Output of a DFT surrogate for possibly hypothetical materials

| formula | theory | IP [eV] |
|---|---|---|
| rocksaline MgWN2(0001) surface | ML-r2SCAN | 3.6 |